Output of a DFT surrogate for known or invented materials (not first-principles results):

[ML-r²SCAN] Y2NO [R-3m]: resistivity ρ at 300 K = 15.9 uOhm cm
[ML-HSE06] MgBeSe2 [#122], interstitial beryllium (remark: further charges may be stable): ε(0/1-) − Ev = 3.45 eV